{"compound": "Sr3Ga2GeO9", "space_group": "P-3m1, trigonal", "method": "ML-DFT-HSE06", "predicted energy gap [eV]": 0.0}
{"compound": "lanthanum gadolinium nitride La3GdN4", "space_group": "P2/c, monoclinic", "method": "ML-DFT-HSE06", "predicted energy gap [eV]": 0.7}
{"compound": "rubidium strontium thorium sulfide Rb2SrThS4", "space_group": "P2/m, monoclinic", "method": "ML-DFT-HSE06", "predicted energy gap [eV]": 3.3}
{"compound": "barium indium niobium nitride BaInNb2N5", "space_group": "Pnma, orthorhombic", "method": "ML-DD-RSH-CAM with spin-orbit coupling", "predicted energy gap [eV]": 2.7}
{"compound": "LiAg7Sb8F48", "space_group": "Fm-3m, cubic", "method": "ML-DFT-HSE06", "predicted energy gap [eV]": 3.4}
{"compound": "K4Mg2PbSn intermetallic", "space_group": "Amm2, orthorhombic", "method": "ML-DFT-HSE06", "predicted energy gap [eV]": 0.2}
{"compound": "cesium magnesium molybdenum fluoride CsMgMoF6", "space_group": "Imma, orthorhombic", "method": "ML-DFT-HSE06", "predicted energy gap [eV]": 4.0}
{"compound": "Sn4O3S", "space_group": "R-3m, rhombohedral", "method": "ML-DFT-HSE06", "predicted energy gap [eV]": 1.2}
{"compound": "bismuth oxide Bi16O25", "space_group": "P1, triclinic", "method": "ML-DFT-HSE06", "predicted energy gap [eV]": 2.4}
{"compound": "H24C32N3Cl3O4", "space_group": "P21212, orthorhombic", "method": "ML-DFT-HSE06", "predicted energy gap [eV]": 3.3}
{"compound": "Li4Ge3SiO10", "space_group": "P1", "method": "ML-DFT-HSE06", "predicted energy gap [eV]": 5.7}
{"compound": "dysprosium oxide", "space_group": "P-1, triclinic", "method": "ML-DD-r2SCANH", "remark": "4f levels left out", "predicted energy gap [eV]": 6.6}